compound; symmetry; functional; predicted band-gap energy [eV]
tetragonal ScZr2Al; P4/mmm; ML-DFT (r2SCAN); 0.00
triclinic PdGa15Zr8O32; P1; ML-DFT (r2SCAN); 0.81